Output of a DFT surrogate for known or invented materials

Sr14Si3Pd9Pt5W7 (space group Cm) / ML-PBEsol / predicted E_g: 0.0 eV
Pd₂NiAg₅ (space group No. 55) / ML-r2SCAN / predicted E_g: 0.0 eV
CaRuSiSe₅ (space group No. 7) / ML-rev-vdW-DF2 / predicted E_g: 0.4 eV
SrPdAg₄ (space group No. 216) / ML-r2SCAN / predicted E_g: 0.0 eV
Y₈NiPd₂ (space group No. 12) / ML-r2SCAN / predicted E_g: 0.0 eV
MnAl₂Mo₃N₃ (space group No. 75) / ML-r2SCAN / predicted E_g: 0.0 eV
VWNi₂B₂ (space group No. 8) / ML-r2SCAN / predicted E_g: 0.0 eV
Mg2BN2F (space group Pmmm) / ML-r²SCAN+rVV10 / predicted E_g: 3.1 eV